A fitted model's guesses for materials that may not exist.

ML-r²SCAN gives Fr2AgGaF6 (P2/c) an energy separation between the two highest valence bands of 0.00 eV.